A fitted model's guesses for materials that may not exist (not calculations):

When amorphous Sb37Ge16Si17Se30 is calculated with ML-hybrid DFT (HSE06) (remark: a learned potential made the glass), the predicted E$_{gap}$ (excl. tail states) is 1.48 eV. We ran ML-hybrid DFT (HSE06) on Sb$_{13}$Se$_{87}$ glass (remark: a learned potential made the glass) and found that its predicted E$_{gap}$ (excl. tail states) is 1.75 eV. We ran ML-hybrid DFT (HSE06) on Si$_{0.38}$La$_{0.38}$Mg$_{0.24}$O$_{1.303}$N$_{0.178}$ glass (remark: a learned potential made the glass) and found that its predicted band gap including tail states is 4.53 eV. We ran ML-hybrid DFT (HSE06) on Si$_{0.83}$Ti$_{0.17}$O$_{1.714}$N$_{0.19}$ glass (remark: a learned potential made the glass) and found that its predicted band gap including tail states is 3.71 eV. We ran ML-hybrid DFT (HSE06) on (SiO$_{2}$)$_{0.876}$(Sc$_{2}$O$_{3}$)$_{0.073}$(Y$_{2}$O$_{3}$)$_{0.051}$ glass (remark: a learned potential made the glass) and found that its predicted band gap including tail states is 5.87 eV. When amorphous Si64Sr25Al11 oxide is calculated with ML-DFT (r2SCAN) (remark: a learned potential made the glass), the predicted band gap including tail states is 4.38 eV. We ran ML-hybrid DFT (HSE06) on amorphous Si55Y31Mg14 oxide (remark: a learned potential made the glass) and found that its predicted band gap including tail states is 5.70 eV. We ran ML-DFT (r2SCAN) on (GeO$_{2}$)$_{0.93}$(MgO)$_{0.07}$ glass (remark: a learned potential made the glass) and found that its predicted band gap including tail states is 3.57 eV. We ran ML-hybrid DFT (HSE06) on amorphous Se35Ga18Te47 (remark: a learned potential made the glass) and found that its predicted E$_{gap}$ (excl. tail states) is 1.37 eV. When (SiO$_{2}$)$_{0.675}$(La$_{2}$O$_{3}$)$_{0.285}$(Ta$_{2}$O$_{5}$)$_{0.04}$ glass is calculated with ML-hybrid DFT (HSE06) (remark: a learned potential made the glass), the predicted band gap including tail states is 5.65 eV. We ran ML-hybrid DFT (HSE06) on Ga$_{22}$As$_{25}$Se$_{53}$ glass (remark: a learned potential made the glass) and found that its predicted E$_{gap}$ (excl. tail states) is 2.17 eV. When Ge$_{14}$Si$_{10}$Se$_{76}$ glass is calculated with ML-r²SCAN+D3 (remark: a learned potential made the glass), the predicted E$_{gap}$ (excl. tail states) is 1.84 eV. When amorphous As81Mg19 oxide is calculated with ML-DFT (r2SCAN) (remark: a learned potential made the glass), the predicted band gap including tail states is 3.20 eV. When amorphous As62Sr25Ta8Ti5 oxide is calculated with ML-DFT (r2SCAN) (remark: a learned potential made the glass), the predicted band gap including tail states is 3.39 eV. When amorphous Y54La38Si8 oxide is calculated with ML-DFT (r2SCAN) (remark: a learned potential made the glass), the predicted band gap including tail states is 3.99 eV. When Si$_{0.93}$Ti$_{0.07}$O$_{1.505}$N$_{0.33}$ glass is calculated with ML-hybrid DFT (HSE06) (remark: a learned potential made the glass), the predicted band gap including tail states is 3.56 eV. We ran ML-hybrid DFT (HSE06) on Si$_{0.78}$Sr$_{0.22}$O$_{1.104}$N$_{0.451}$ glass (remark: a learned potential made the glass) and found that its predicted band gap including tail states is 4.37 eV. We ran ML-hybrid DFT (HSE06) on amorphous Si53Y42Al5 oxynitride with 26% N (remark: a learned potential made the glass) and found that its predicted band gap including tail states is 4.54 eV. When Ge$_{11}$As$_{15}$Sb$_{21}$Se$_{6}$S$_{47}$ glass is calculated with ML-hybrid DFT (HSE06) (remark: a learned potential made the glass), the predicted E$_{gap}$ (excl. tail states) is 2.31 eV. When amorphous S oxynitride with 23% N is calculated with ML-hybrid DFT (HSE06) (remark: a learned potential made the glass), the predicted band gap including tail states is 4.17 eV. When As$_{18}$Te$_{24}$S$_{58}$ glass is calculated with ML-hybrid DFT (HSE06) (remark: a learned potential made the glass), the predicted E$_{gap}$ (excl. tail states) is 1.92 eV. We ran ML-hybrid DFT (HSE06) on amorphous Si22O56Te22 (remark: a learned potential made the glass) and found that its predicted E$_{gap}$ (excl. tail states) is 3.11 eV. We ran ML-hybrid DFT (HSE06) on Ge$_{30}$Si$_{3}$As$_{8}$Se$_{59}$ glass (remark: a learned potential made the glass) and found that its predicted E$_{gap}$ (excl. tail states) is 2.11 eV. When Al$_{0.73}$Si$_{0.27}$O$_{1.314}$N$_{0.214}$ glass is calculated with ML-hybrid DFT (HSE06) (remark: a learned potential made the glass), the predicted band gap including tail states is 4.54 eV. We ran ML-r²SCAN+D3 on Ge$_{26}$As$_{22}$Se$_{34}$S$_{18}$ glass (remark: a learned potential made the glass) and found that its predicted E$_{gap}$ (excl. tail states) is 1.64 eV. We ran ML-hybrid DFT (HSE06) on (SiO$_{2}$)$_{0.71}$(Sc$_{2}$O$_{3}$)$_{0.252}$(La$_{2}$O$_{3}$)$_{0.039}$ glass (remark: a learned potential made the glass) and found that its predicted band gap including tail states is 5.64 eV. We ran ML-r²SCAN+D3 on amorphous Ge14Al8Cr2S63Se13 (remark: a learned potential made the glass) and found that its predicted E$_{gap}$ (excl. tail states) is 1.92 eV. We ran ML-hybrid DFT (HSE06) on amorphous As29Sb24Ge8Se30Te9 (remark: a learned potential made the glass) and found that its predicted E$_{gap}$ (excl. tail states) is 1.60 eV. We ran ML-hybrid DFT (HSE06) on Si$_{0.85}$Ta$_{0.15}$O$_{1.263}$N$_{0.541}$ glass (remark: a learned potential made the glass) and found that its predicted band gap including tail states is 3.41 eV. We ran ML-DFT (r2SCAN) on Si$_{0.86}$Mg$_{0.14}$O$_{1.307}$N$_{0.369}$ glass (remark: a learned potential made the glass) and found that its predicted band gap including tail states is 3.78 eV. We ran ML-hybrid DFT (HSE06) on amorphous Si56La23Ta21 oxynitride with 17% N (remark: a learned potential made the glass) and found that its predicted band gap including tail states is 4.23 eV. We ran ML-DFT (r2SCAN) on Si$_{0.73}$Al$_{0.27}$O$_{1.451}$N$_{0.276}$ glass (remark: a learned potential made the glass) and found that its predicted band gap including tail states is 4.04 eV.